Source of all values: a machine-learned model estimating the named method's output, not calculations or measurements. Some random noise has been added.

Checked the ML-predicted r2SCAN segregation energy (minimum dopant energy over interface sites minus its energy within the semiconductor) for an interface between TiSi and SiGe(001) containing an interstitial S atom (remark: an idealized interface) and got about -2.0 eV.
With exchange and correlation described by ML-predicted r2SCAN, the segregation energy (minimum dopant energy over interface sites minus its energy within the semiconductor) for an interface between LaCu2 (relaxed from COD 1524225) and Si(001) containing an extra Ni atom between lattice sites (remark: an idealized interface) is about -1.9 eV.
[ML-predicted r2SCAN] The best-site segregation energy (interface minus semiconductor interior) for an extra Mn atom between lattice sites placed at the MoNi4-on-Si(111) interface (remark: an idealized interface) is -1.6 eV.
For the interfacial dopant segregation energy of Bi substituting for Si at the Pt3Si/SiGe(001) interface (remark: an idealized interface), ML-predicted r2SCAN yields -0.77 eV.
Result for the Al interstitial located at the Si(001)/NbRh3 (relaxed from COD 1539040) boundary (remark: an idealized interface), ML-predicted r2SCAN level, segregation energy (final minus initial energy as the dopant leaves the semiconductor interior for the best interface site): -3.41 eV.
At the ML-predicted r2SCAN level, the dopant segregation energy (positive if the dopant prefers the semiconductor interior to every interface site) for the AuGa/Ge(110) heterointerface hosting substitutional Zn on the Ge site (remark: an idealized interface) is 0.0 eV.
The bulk-to-interface segregation energy obtained with ML-predicted r2SCAN for the YGa2 (relaxed from COD 1523117)/Si(111) interface with an interstitial Ru atom (remark: an idealized interface) is -1.6 eV.
